Machine-learning estimates, not calculations

4H-SiC in P63mc, interstitial Ni atom immediately neighbouring S substituting for C; surrogate HSE06; binding energy (positive if they attract) (between neutral defects) 1.01 eV
α-Al2O3, interstitial C adjacent to Te occupying one O site; ML-estimated HSE06; binding energy when E_F lies at the conduction band's bottom 0.73 eV
o-HfO2 in Pca21, W_Hf substitutional defect with the O vacancy as its nearest neighbour; surrogate HSE06 (remark: shallow levels aren't counted); transition level above valence band (+2/+1) 3.47 eV
α-quartz SiO2, nearest-neighbour pair of As occupying one Si site and an interstitial K atom; estimated HSE06 (remark: shallow levels aren't counted); transition level above valence band (0/-2) 7.1 eV
Ge-I, In on Ge's site next to Si on Ge's site; ML-predicted HSE06; binding energy (positive if they attract) (In_Ge(-1) + Si_Ge(0) → In_Ge–Si_Ge(-1)) 0 eV
monoclinic ZrO2, single Ba atom replacing Zr and Si on the Zr sublattice side by side; ML-estimated HSE06; binding energy (positive if they attract) (between neutral defects) 1.8 eV
Hf0.5Zr0.5O2 in hafnia's polar orthorhombic form, with Hf and Zr in alternate (001) planes, In atom occupying a Zr site paired with Re substituting for Hf; ML-estimated HSE06 (remark: shallow levels aren't counted); ε(+1/0) referenced to the valence band edge 2.85 eV
periclase (MgO), nearest-neighbour pair of a single C atom replacing Mg and a single Zn atom replacing Mg; ML-estimated HSE06; neutral binding energy 0.77 eV
beta-Si3N4 in P63/m, substitutional Ge on the Si sublattice next to interstitial Li; ML-predicted HSE06 (remark: shallow levels aren't counted); -1/-3 thermodynamic level (from VBM) 5.68 eV
wurtzite GaN in P63mc, F_N-Ga_i pair; ML-HSE06; complex binding energy, F_N(0) + Ga_i(+1) + 2 e⁻ → F_N–Ga_i(-1) 2.03 eV
hexagonal GeO2, S substituting for O adjacent to Li on the Ge sublattice; ML-predicted HSE06; binding energy evaluated at mid-gap 3.24 eV
zinc-blende GaAs in F-43m, substitutional Na on the Ga site next to the Ga_As substitutional defect; ML-estimated HSE06; binding energy (attraction positive) for Ga_As(0) + Na_Ga(-1) → Ga_As–Na_Ga(-1) 1.09 eV